Rough figures, taken from calculations and perturbed at random.

The approximate DFT-r2SCAN prediction for the pairing energy (C<sub>O</sub><sup>+6</sup> + Si<sub>Hf</sub><sup>0</sup> → (C<sub>O</sub>-Si<sub>Hf</sub>)<sup>+6</sup>, energy cost of separating the pair) of a C–Si defect pair (C<sub>O</sub>–Si<sub>Hf</sub>) in o-HfO<sub>2</sub> (Pca2<sub>1</sub>) (remark: the host may rearrange around C_O–Si_Hf(+6); C_O–Si_Hf(+6) may not be converged; the host may rearrange around C_O(+6); C_O(+6) may not be converged) is 2.26 eV.
According to approximate DFT-HSE06, the pairing energy (Fermi level at the conduction band minimum, energy cost of separating the pair) for a B–Cd defect pair (B<sub>Ga</sub>–Cd<sub>Ga</sub>) in wurtzite GaN (P6<sub>3</sub>mc) equals 0.32 eV.
Here the pairing energy (B<sub>Mg</sub><sup>-1</sup> + Sc<sub>Mg</sub><sup>0</sup> → (B<sub>Mg</sub>-Sc<sub>Mg</sub>)<sup>-1</sup>, energy cost of separating the pair) for B on Mg's site next to Sc on Mg's site in MgO (Fm-3m) is given by approximate DFT-HSE06 as 1.0 eV.
According to approximate PBE0, the pairing energy (Hf<sub>Si</sub><sup>0</sup> + V<sub>Si</sub><sup>0</sup> → (Hf<sub>Si</sub>-V<sub>Si</sub>)<sup>0</sup>, energy cost of separating the pair) for a Hf–vacancy defect pair (Hf<sub>Si</sub>–V<sub>Si</sub>) in alpha-quartz SiO<sub>2</sub> (remark: Hf_Si–v_Si can rearrange into a lower defect) equals about 2.10 eV.
Approximate PBE0 predicts the pairing energy (V<sub>O</sub><sup>0</sup> + H<sub>i</sub><sup>-1</sup> → (V<sub>O</sub>-H<sub>i</sub>)<sup>-1</sup>, energy cost of separating the pair) for a vacancy–H defect pair (V<sub>O</sub>–H<sub>i</sub>) in ferroelectric orthorhombic HfO<sub>2</sub> to be about 0.5 eV.
What does approximate PBE0 give for the pairing energy (C<sub>O</sub><sup>-1</sup> + Cl<sub>O</sub><sup>+1</sup> → (C<sub>O</sub>-Cl<sub>O</sub>)<sup>0</sup>, energy cost of separating the pair) of a C–Cl defect pair (C<sub>O</sub>–Cl<sub>O</sub>) in corundum (Al<sub>2</sub>O<sub>3</sub>)? about 1.00 eV.
For the pairing energy (Ge<sub>Al</sub><sup>+1</sup> + N<sub>O</sub><sup>+3</sup> → (Ge<sub>Al</sub>-N<sub>O</sub>)<sup>+4</sup>, energy cost of separating the pair) for a Ge–N defect pair (Ge<sub>Al</sub>–N<sub>O</sub>) in α-Al<sub>2</sub>O<sub>3</sub> (R-3c) (remark: Ge_Al–N_O(+4) may not be converged), the approximate DFT-HSE06 value is about -1.4 eV.
In the case of a F–O defect pair (F<sub>O</sub>–O<sub>i</sub>) in β-Ga<sub>2</sub>O<sub>3</sub> (C2/m) (remark: the host may rearrange around F_O–O_i(+2)), the pairing energy (F<sub>O</sub><sup>+1</sup> + O<sub>i</sub><sup>+1</sup> → (F<sub>O</sub>-O<sub>i</sub>)<sup>+2</sup>, energy cost of separating the pair) from approximate DFT-r2SCAN is -0.21 eV.
